Crystal & Theory & Work of adhesion W$_{adh}$ for rigid separation [J/m²] \\
\hline
Zn(10$\bar{1}$0)/monolayer PbI$_{2}$ junction & ML-r2SCAN+rVV10 & 0.3 \\
Td-WTe$_{2}$/monolayer Bi$_{2}$Te$_{3}$ junction & ML-r2SCAN+rVV10 & 0.2 \\
Rh(111)/monolayer GaTe junction & ML-r2SCAN+rVV10 & 1.5 \\
Al(100)/monolayer PtSe$_{2}$ junction & ML-r2SCAN+rVV10 & 0.6 \\
Ru(11$\bar{2}$0)/monolayer WSSe (Se side down) junction & ML-r2SCAN+rVV10 & 1.4 \\
monolayer phosphorene on Bi(01-12) & ML-r2SCAN+rVV10 & 0.4 \\
TaN(100)/monolayer WSe$_{2}$ junction & ML-r2SCAN+rVV10 & 1.1 \\
monolayer ZrSe2 on Ta(111) & ML-r2SCAN+rVV10 & 2.2 \\
Tl(10$\bar{1}$0)/monolayer BiOI junction & ML-r2SCAN+rVV10 & 0.3 \\
NbS$_{2}$/monolayer Bi$_{2}$Se$_{3}$ junction & ML-r2SCAN+rVV10 & 0.3 \\
IrO$_{2}$(110)/monolayer MoSe$_{2}$ junction & ML-r2SCAN+rVV10 & 0.5 \\
Cu$_{3}$Au(111)/monolayer BiOBr junction & ML-r2SCAN+rVV10 & 0.4 \\
Pd(111)/monolayer ZrS$_{3}$ junction & ML-r2SCAN+rVV10 & 1.8 \\
monolayer PtSe2 on PtTe & ML-r2SCAN+rVV10 & 0.4 \\
Fe(110)/monolayer Bi$_{2}$Se$_{3}$ junction & ML-r2SCAN+rVV10 & 3.6 \\
Ti$_{2}$CCl$_{2}$/monolayer TiS$_{3}$ junction & ML-r2SCAN+rVV10 & 0.3 \\
monolayer GeS on Ir(111) & ML-r2SCAN+rVV10 & 2.2 \\
Cu$_{3}$Au(111)/monolayer HfS$_{2}$ junction & ML-r2SCAN+rVV10 & 0.8 \\
monolayer WSe2 on Mo(110) & ML-r2SCAN+rVV10 & 1.3 \\
Rh(100)/monolayer ZrSe$_{2}$ junction & ML-r2SCAN+rVV10 & 1.7 \\
AuAl$_{2}$(111)/monolayer GeS junction & ML-r2SCAN+rVV10 & 1.2 \\
TiTe$_{2}$/monolayer BiOCl junction & ML-r2SCAN+rVV10 & 0.2 \\
NbC(100)/monolayer BiOI junction & ML-r2SCAN+rVV10 & 0.5 \\
TiS$_{2}$/monolayer SnSe junction & ML-r2SCAN+rVV10 & 0.4 \\